Values estimated by a neural network for known or invented materials (not simulated directly)

Compound  Symmetry  Case  Theory  Remark  Result
vanadium zinc carbide V6Zn2C  P21/c  neutral carbon monovacancy, C-rich chemical potentials  ML-r2SCAN  -  defect formation energy 2.5 eV
crystalline OsRu on an amorphous Al2O3 substrate  -  -  ML-r2SCAN  a learned potential made the glass  rigid work of separation 1.4 J/m^2
SnSiSe2  Pmc21  Si vacancy  ML-r²SCAN with HSE06 band edges  further charges may be stable  (-/0) charge transition level above the VBM 0.1 eV
Pb(111)/NiSi(011) interface  -  -  ML-r²SCAN+rVV10  this method failed a lab check  work of interfacial separation per unit area 1.4 J/m^2
Mg5Zn2GeP6  Pnn2  germanium-on-phosphorus antisite defect  ML-HSE06  further charges may be stable  (-/0) charge transition level above the VBM 0.5 eV
nickel chromium selenide Ni2CrSe4  P4bm  -  ML-r2SCAN  -  compression modulus 45 GPa
interface of AlGaAs (Al fraction 0.0625) with ZnSeTe (Te fraction 0.1875), strained to ZnSe (110)  -  -  ML-HSE06 + SOC  this method failed a lab check  VBO (first layer − the second layer) 0.6 eV
Au(111)/Mg3BN3(10-12) interface  -  -  ML-r²SCAN+rVV10 with HSE06 band edges  this method failed a lab check  n-type barrier height 1.4 eV